Approximate values from a learned model for materials that may not exist.

At the ML-r²SCAN level, PdY on top of a-HfO2 (remark: a learned potential made the glass; this method failed a lab check) shows an effective work function of 3.4 eV.

At the ML-r²SCAN level, Mo3Ti on top of a-HfO2 (remark: a learned potential made the glass; this method failed a lab check) shows an effective work function of 3.8 eV.

According to ML-r²SCAN, Mo3V on top of a-ZrO2, with 4.5 O/nm² at the interface (remark: a learned potential made the glass; this method failed a lab check) has an effective work function of 4.1 eV.

According to ML-r²SCAN, Mo3Sb on top of a-ZrO2 (remark: a learned potential made the glass; this method failed a lab check) has an effective work function of 4.2 eV.

According to ML-r²SCAN, NbV on top of a-Al2O3 (remark: a learned potential made the glass; this method failed a lab check) has an effective work function of 3.8 eV.

At the ML-r²SCAN level, largely disordered Al3Ni on top of a-Al2O3, with 4.5 O/nm² at the interface (remark: a learned potential made the glass; this method failed a lab check) shows an effective work function of 3.5 eV.

At the ML-r²SCAN level, CuMo on top of a-SiO2 (remark: a learned potential made the glass; this method failed a lab check) shows an effective work function of 4.0 eV.

According to ML-r²SCAN, IrPt on top of a-Al2O3, with 2 O/nm² at the interface (remark: a learned potential made the glass; this method failed a lab check) has an effective work function of 5.6 eV.

At the ML-r²SCAN level, crystalline PtWN2 on amorphous ZrO2 (remark: a learned potential made the glass; this method failed a lab check) shows an effective work function of 4.4 eV.

According to ML-r²SCAN, crystalline Tl3TiN4 on top of a-ZrO2 (remark: a learned potential made the glass; this method failed a lab check) has an effective work function of 4.1 eV.

According to ML-r²SCAN, Fe3Ni on top of a-HfO2 (remark: a learned potential made the glass; this method failed a lab check) has an effective work function of 4.2 eV.

According to ML-r²SCAN, TiPd on top of a-ZrO2 (remark: a learned potential made the glass; this method failed a lab check) has an effective work function of 3.9 eV.

At the ML-r²SCAN level, CrTc on top of a-HfSiO4 (remark: a learned potential made the glass; this method failed a lab check) shows an effective work function of 4.3 eV.

According to ML-r²SCAN, Zr3Be on top of a-Al2O3 (remark: a learned potential made the glass; this method failed a lab check) has an effective work function of 3.7 eV.

According to ML-r²SCAN, crystalline Pd3Mo on top of a-ZrO2, with 4.5 O/nm² at the interface (remark: a learned potential made the glass; this method failed a lab check) has an effective work function of 5.0 eV.

According to ML-r²SCAN, NiW on top of a-HfSiO4, with 7 O/nm² at the interface (remark: a learned potential made the glass; this method failed a lab check) has an effective work function of 5.2 eV.